| Crystal | Space group | System | Functional | E_vac − E_VBM [eV] |
|---|---|---|---|---|
| La2CuScS5 | Pnma | (001) surface | ML-r2SCAN+rVV10 | 5.44 |
| FePdO2 | Pmna | (101) surface | ML-r2SCAN meta-GGA | 4.82 |
| K2V2Cl9F3 | P2/c | (010) surface | ML-r2SCAN+rVV10 | 7.48 |
| Sc4Co3Si4As3O23(0 1 1) | #1 | - | ML-r2SCAN+rVV10 | 6.05 |
| Be2Pt9S20(1 0 2) | #111 | - | ML-r2SCAN meta-GGA | 5.77 |
| AlSbP2(0 0 1) | #62 | - | ML-r2SCAN+rVV10 | 5.13 |
| silicon(IV) sulfide(1 0 1) | #137 | - | ML-r2SCAN+rVV10 | 6.29 |
| CsAlF4 | I4/mcm | (001) surface | ML-r2SCAN meta-GGA | 6.71 |
| LiFeGeO4(0 1 0) | #20 | - | ML-r2SCAN+U | 7.11 |
| Li5Sr3CuSi3O12 | P21/m | (001) surface | ML-r2SCAN meta-GGA | 3.61 |
| ZnAlSbTe | P3m1 | (11-20) surface | ML-r2SCAN+rVV10 | 5.18 |
| Th3Ge2Te8As8(0 0 1) | #53 | - | ML-r2SCAN+rVV10 | 5.07 |